Neural-network predictions for real and hypothetical materials (not calculations).

ML-r2SCAN+rVV10 with HSE06 band edges run on P-6m2 TaN(10-10) on Fm-3m PbSe(100) (remark: this method failed a lab check) finished: Schottky barrier Φ_n = 0.46 eV